A fitted model's guesses (not calculations)

## monoclinic Tl₃NiBAsF₅ (P2₁, #4)
ML-r2SCAN and PBEsol+U results
ionic permittivity: 13.1

## RaV2GeO8 (P-3)
ML-r²SCAN results
ionic permittivity: 7.0